According to ML-DFT-r2SCAN, V₂B₂O₅ (space group P1̄, No. 2) has a hole mass of 13 m_e.

At the ML-DFT-r2SCAN level, the PdErP(010) surface (space group Pnma, No. 62) shows a work function of 3.8 eV.

At the ML-DFT-HSE06 level, CrMgBi₂O₆ (space group P1̄, No. 2) shows a predicted band gap of 1.7 eV.

According to ML-r²SCAN with HSE06 band edges, PdSn on 4H-SiC(000-1) (remark: this method failed a lab check) has an electron barrier of 1.4 eV.

According to ML-DFT-r2SCAN, AlSn on amorphous HfO2 (remark: a learned potential made the glass) has a unrelaxed work of separation of 1.5 J/m².

According to ML-DFT-r2SCAN, crystalline Zr3HfC4 on amorphous Al2O3 with 4.5 O/nm² between them (remark: a learned potential made the glass) has a unrelaxed work of separation of 2.6 J/m².

According to ML-DFT-r2SCAN, AuAgSr₄N₂ (space group Amm2, No. 38) has a predicted band gap of 0.0 eV.

According to ML-DFT-r2SCAN, amorphous Co₃₇Fe₇Si₄₆B₁₀ (remark: a learned potential made the glass) has a formation energy of -0.1 eV/atom.

At the ML-DFT-r2SCAN level, K3Ga9IrN3O13 (space group P-6) shows an electronic permittivity of 4.0.

At the ML-DFT-r2SCAN level, BeGeN2 (space group I-42d) (temperature: 300) shows a mean lattice thermal conductivity with one isotope of each element at 300 K by the Boltzmann equation in r2SCAN of 100 W/(m K).

At the ML model of a dielectric-dependent hybrid+SOC level, a LaAlₓIn₁₋ₓO₃ (x = 0.25)/AgNbO₃ heterostructure, coherently strained to (001)-oriented LaAl₀.₂₅In₀.₇₅O₃ (remark: this method failed a lab check) shows a hole barrier from the first layer into the second of -0.7 eV.

At the ML-HSE06+SOC level, an InₓGa₁₋ₓAs (x = 0.3125)/In₀.₇₅Al₀.₂₅As₀.₉₃₇₅Sb₀.₀₆₂₅ heterostructure, coherently strained to (001)-oriented GaAs (remark: this method failed a lab check) shows an electron barrier from the first layer into the second of 0.0 eV.

At the ML-r²SCAN with HSE06 band edges level, the Ca₅Au₃/β-Ga₂O₃(100) interface (remark: this method failed a lab check) shows an electron barrier of 0.1 eV.

According to ML-DFT-r2SCAN, Ga₂Ru₂Y (space group I4/mmm, No. 139) has a predicted band gap of 0.0 eV.

According to ML-DFT-HSE06, Rb₃B₁₂H₁₂F (space group R3̄m, No. 166) has a predicted band gap of 6.6 eV.

According to ML-r²SCAN+U, VFeLi₂O₄ (space group Pc, No. 7) has an energy of formation of -2.2 eV/atom.

According to ML-r²SCAN+rVV10, a film of Si₂N₂O(110) (Cmc2₁) on InSe(0001) (R3m) (remark: this method failed a lab check) has a work of separation of 0.4 J/m².

At the ML-r²SCAN+rVV10 level, AuTlSe₂ (space group I4̄2d, No. 122) shows an energy of formation of -0.1 eV/atom.

At the ML-DFT-r2SCAN level, the Rh₂NiMn(103) surface (space group P4/mmm, No. 123) shows a work function of 4.5 eV.

According to ML-DFT-HSE06, Li_Mg in MgZn₂SiS₄ (space group Pmn2₁, No. 31) (remark: further charges may be stable) has a transition level above valence band (0/-1) of 0.4 eV.

According to ML-r²SCAN+rVV10, amorphous Si61Ca18Ti11B10 oxide (remark: a learned potential made the glass) has a density of 2.5 g/cm³.

At the ML-DFT-HSE06 level, AlLa₃O₆ (space group I4₁/amd, No. 141) shows a predicted band gap of 5.2 eV.

At the ML-DFT-r2SCAN level, the GaAgS₂(100) surface (space group P4₁2₁2, No. 92) shows an ionization energy of 6.1 eV.

According to ML-DFT-r2SCAN, amorphous 76TiO₂·14ZnO·10SiO₂ (remark: a learned potential made the glass) has a static dielectric constant of 24.